Calculated results with some random noise added

A Sr_Hf-Mg_Hf pair in monoclinic hafnium oxide was studied in approximate HSE06 (remark: the host may rearrange around Mg_Hf–Sr_Hf(0); the host may rearrange around Mg_Hf–Sr_Hf(-2)), where its (2-/0) thermodynamic transition level above the valence band edge equals 0.81 eV.